BiMg$_2$PaO$_6$ (Pnma) by ML-r²SCAN -> DOS effective mass m$_d$* of the conduction band 13.4 m₀